| Formula | Space group | Case | Method | Remark | Result |
|---|---|---|---|---|---|
| ZnSiO3 (010) covered by PaN (100) | - | - | ML-r²SCAN+rVV10 with HSE06 band edges | this method failed a lab check | Schottky barrier Φn 0.86 eV |
| BaLiSiAgS4 | P3121, #152 | - | ML-r²SCAN | - | isotopically pure average lattice thermal conductivity at 300 K (r2SCAN, BTE) 1.14 W m-1 K-1 |
| AlGaN2 (0001)/VPd3 interface | - | - | ML-r²SCAN | - | interfacial energy per unit area (γ_int) 1.40 J m⁻² |
| ML WS2/TiS2 | - | - | ML-r²SCAN+rVV10 | - | work per unit area to rigidly separate the interface 0.28 J m⁻² |
| Sr2P6O17 | P21, #4 | silver interstitial (Ag_{i}), growth conditions giving the lowest defect formation energy | ML-r²SCAN with HSE06 band edges | further charges may be stable | ΔHf (EF = E_VBM + Eg/2) 1.74 eV |
| Ge (110)/Be2Fe interface | - | - | ML-r²SCAN with HSE06 band edges | this method failed a lab check | Schottky barrier Φn 0.43 eV |
| SiGe (110)/FeB4 interface | - | - | ML-r²SCAN with HSE06 band edges | this method failed a lab check | Schottky barrier Φn 0.65 eV |
| ScCoC2 | P4/nmm | Sc and Co on each other's sites, charge: 0 | ML-r²SCAN | - | energy required to interchange two atoms on nearby lattice sites 4.18 eV |